Neural-network predictions for known or invented materials (not calculations):

[ML-hybrid DFT (HSE06)] NaZn2ScO4 in R-3m: estimated energy band gap = 4.11 eV
[ML-DFT (r2SCAN)] CaNF in C2/m: mh* = 2.97 m0
[an ML model of a dielectric-dependent hybrid + SOC] β-Al0.25In0.25Ga1.5O3/β-(Al0.75Ga0.25)2O3 heterojunction on β-Al0.5In0.5GaO3(001) (remark: this method failed a lab check): valence band lineup (β-Al0.25In0.25Ga1.5O3 measured from β-Al1.5Ga0.5O3) = 0.28 eV
[ML-DFT (r2SCAN)] ZnMgSrP2 in P3m1: directionally averaged lattice thermal conductivity κl at 300 K for a monoisotopic composition (Peierls–Boltzmann equation, r2SCAN) = 4.6 W/(m·K)
[ML-r2SCAN+rVV10] W–Ge–Se glass (5 at.% W, 57 at.% Ge and 38 at.% Se) (remark: a learned potential made the glass): volumetric mass density = 5.11 g/cm^3
[an ML model of the study of adsorption in HSE06+D4 (starting from r2SCAN+rVV10's structures)] Mo6K3SBr17(100) slab in C2/c: energy of adsorption of hydrogen from D4-corrected HSE06 = 0.92 eV
[ML-r2SCAN+rVV10] ZnCu2GeTeS3(10-1) slab in P-1: ionization potential (IP) = 5.27 eV
[ML-r2SCAN with HSE06's shift] amorphous Hf45Co32La12Zr11 oxide (remark: a learned potential made the glass; this method failed a lab check): estimated optical band gap Eg from the Tauc plot = 4.36 eV
[ML-hybrid DFT (HSE06)] Sc2MgSe4 in Fd-3m, Sc_Mg (remark: further charges may be stable): (+1/0) charge transition level above the VBM = 2.01 eV
[ML-DFT (r2SCAN)] SrNaSbO4 in P2_12_12_1: estimated energy band gap = 3.33 eV
[ML-DFT (r2SCAN)] Cr4HfSb2 in C2/m: shear modulus = 45.8 GPa
[ML-DFT (r2SCAN)] Ir7Ga5Al16Mg6Ba4 in Fm-3m: unscreened plasma frequency = 2.13 eV
[ML-r2SCAN+rVV10 with HSE06 band edges] ZrSiTe contact to ML BiOCl (remark: this method failed a lab check): n-type SBH = 0.21 eV
[ML-DFT (r2SCAN)] Li3Ta8Co9Si2Ag4 in R-3m: K0 = 164 GPa
[ML-r2SCAN+rVV10] Ni (111) bonded to La2SiO5 (−101) (X1 oxyorthosilicate type) (remark: this method failed a lab check): work of separation W_sep = 1.21 J/m^2
[ML-r2SCAN+rVV10 with HSE06 band edges] Pt (001) bonded to ZnWO4 (010) (wolframite type): n-type SBH = 1.19 eV